Estimates from a network trained on simulations for known or invented materials.

* Y2Ti2CrTe7 in R-3: ML-r2SCAN+rVV10 reflectance (650 nm) 33.5 %